Machine-learning estimates, not calculations

crystal & space group & system & theory & remark & result \\
\hline
ZnO & P63mc & B_i with charge -1, wurtzite & ML-predicted HSE06 & - & migration barrier 1.42 eV \\
h-BN & P63/mmc & Cl on the N sublattice immediately neighbouring the Zr-on-B substitution & ML-HSE06 & - & binding energy (positive if they attract) (Cl_N(0) + Zr_B(-1) → Cl_N–Zr_B(-1)) 2.21 eV \\
4H-SiC & P63mc & nearest-neighbour pair of Si occupying one C site and substitutional Ag on the Si site & surrogate HSE06 & shallow levels aren't counted & -1/-2 ionization level above the VBM 2.26 eV \\
fluorite CaF2 & - & O-on-F substitution paired with one Ta atom in place of a host Ca atom at nearest-neighbour distance & surrogate HSE06 & - & binding energy associated with O_F(0) + Ta_Ca(+2) → O_F–Ta_Ca(+2) 2.61 eV \\
beta-Ga2O3 & - & one H atom in an interstitial position as a nearest neighbour of an extra Cl atom between lattice sites & ML-estimated HSE06 & - & pair binding energy (Cl_i(0) + H_i(+1) → Cl_i–H_i(+1)) 0.33 eV \\
CdTe & - & S on the Te site paired with a Te vacancy in the +2 charge state, zinc-blende & ML-predicted HSE06 & - & hopping barrier for long-range diffusion 1.16 eV \\
cubic In2O3 & - & complex of a cobalt atom at an interstitial site and an extra, interstitial fluorine atom & estimated HSE06 & - & neutral-state association energy 2.25 eV \\
anatase TiO2 & - & Mg_Ti substitution beside Be on the Ti site & surrogate HSE06 & - & fixed-charge binding energy for Be_Ti(-2) + Mg_Ti(-2) → Be_Ti–Mg_Ti(-4) -0.28 eV \\
silicon & - & interstitial Na as a nearest neighbour of the Co_i defect & ML-estimated HSE06 & shallow levels aren't counted & transition level below conduction band (+2/+1) 0.43 eV \\
wurtzite GaN & P63mc & substitutional Zn on the Ga sublattice beside a Ba_Ga substitution & surrogate HSE06 & - & binding energy (positive if they attract) (Fermi level at the conduction band's bottom) -0.36 eV \\
2H-MoS2 & P63/mmc & substitutional calcium on the molybdenum sublattice paired with titanium in place of one molybdenum atom & surrogate HSE06 & - & binding energy (positive if they attract) (Ca_Mo(-1) + Ti_Mo(-1) → Ca_Mo–Ti_Mo(-2)) 0.41 eV \\
cubic Sc2O3 & - & extra Mn atom between lattice sites directly beside one C atom in an interstitial position & surrogate HSE06 & - & stabilization energy of the pair in C_i(-1) + Mn_i(0) → C_i–Mn_i(-1) 1.65 eV \\